ML estimates for possibly hypothetical materials:

Compound	Space group	Theory	Electronic contribution to the dielectric constant
HgBa4Se5	R3m	ML-r2SCAN and r2SCAN+rVV10	5.54